Surrogate-model predictions

crystal; space group; system; functional; remark; result
Si; Fd-3m; Ag_int, q = 0, diamond-cubic; ML-r2SCAN; -; migration barrier 0.27 eV
α-quartz SiO2; -; substitutional Lu on the Si sublattice paired with N in place of one O atom; surrogate HSE06; -; association energy for Lu_Si(0) + N_O(+1) → Lu_Si–N_O(+1) 2.18 eV
zinc-blende GaP; F-43m; nearest-neighbor pair of a H_i interstitial and Sc on the Ga site; ML-predicted HSE06; shallow levels aren't counted; thermodynamic +1/-1 level above the valence band 1.27 eV
rhombohedral LaAlO3; -; Hf_Al-Cl_i complex; ML-predicted HSE06; -; binding energy of the complex formed via Hf_Al(+1) + Cl_i(-1) → Hf_Al–Cl_i(0) 0.57 eV
4H-SiC; -; Lu_C substitution next to P at a Si site; estimated HSE06; shallow levels aren't counted; E_C − ε(+3/+2) 2.91 eV
cubic BN; -; extra K atom between lattice sites immediately neighbouring Be substituting for B; ML-HSE06; -; energy gain upon Be_B(-1) + K_i(+1) → Be_B–K_i(0) 1.13 eV
HfO2; Pca21; Te on the O site paired with a O vacancy, q = +2, polar orthorhombic; estimated r2SCAN; -; rate-limiting migration barrier 2.43 eV
cubic Y2O3; -; Sc on Y's site next to interstitial Cu; estimated HSE06; -; pair binding energy at total charge +2 0.4 eV
zinc-blende ZnSe; -; Cl on Se's site next to interstitial Na; ML-estimated HSE06; -; binding energy (positive if they attract) (Cl_Se(+1) + Na_i(+1) → Cl_Se–Na_i(+2)) -0.35 eV
zinc-blende GaAs; -; Mn_Ga-Sn_Ga pair; ML-predicted HSE06; shallow levels aren't counted; transition level for +1/0 relative to the VBM 0.13 eV
orthorhombic Si2N2O; -; one Y atom in place of a host Si atom and one Zr atom in place of a host Si atom on neighbouring sites; ML-predicted HSE06; -; binding energy (positive if they attract) (between neutral defects) 0.44 eV
zinc-blende AlAs; -; nearest-neighbour configuration of one H atom in an interstitial position and the S_As substitutional defect; surrogate HSE06; -; E_B (neutral) 2.47 eV
antiferrodistortive SrTiO3; -; Sc at a Ti site beside Hf replacing a Sr atom; surrogate HSE06; shallow levels aren't counted; ε(+1/0) referenced to the valence band edge 3.26 eV
Hf0.5Zr0.5O2 in hafnia's polar orthorhombic form, with Hf and Zr in alternate (001) planes; -; Ge_Zr-Li_Zr complex; ML-estimated HSE06; shallow levels aren't counted; transition level above valence band (0/-1) 1.1 eV
zinc-blende ZnS; F-43m; first-neighbour pair formed by Ag on the Zn sublattice and the Sr-on-Zn substitution; estimated HSE06; -; binding energy at E_F = mid-gap 0.04 eV
wurtzite GaN; -; Hf substituting for Ga paired with Li on the Ga site; surrogate HSE06; -; equilibrium binding energy at the conduction band's bottom 1.19 eV